Estimates, from a fitted model

Each compound, then its ML-estimated formation energy [eV/atom]
Y3NbS7 | -1.94
Pm-3m SnCuAs2 | -0.05
Fe1 Ga1 Rh2 | -0.51
Cu3Te4Sb | -0.12
Al1 V1 | -0.26
Br6 Cs2 Na1 Tb1 | -2.17
FeGe2Pd | -0.26
F6 Rb2 Ti1 | -3.44
As2 Be3 | -0.28
hexagonal Sc2 Y1 (P6$_3$/mmc, #194) | -0.13
KVFe4O9 | -1.93
Ca1 Cu13 | -0.05
Bi1 Ni3 | -0.02
C3 Pt1 | 0.41
LaSn$_{1.99}$Pb$_{1.01}$ | -0.62
CsTa3 | 0.22
Tl5ReSe6 | -0.30
NbAl$_{0.9}$Cu$_{1.1}$ | -0.30
Co4 Sb3 | -0.13
Cr1 O9 Te2 Ti1 | -1.86
Pd1 Sb3 | -0.28
Li6 N3 Y1 | -0.76
Os1 Si12 | -0.08
Br1 Dy1 S1 | -2.29
BBr | -0.33
F4 Rb1 | -1.27
LuSn2 | -0.57
As3 Sn1 | -0.03
Hf3 Pt5 | -1.13
Ga$_{1.68}$Fe$_{0.32}$O$_3$ | -2.13
GdZn12 | -0.23
Ga2 V1 | -0.21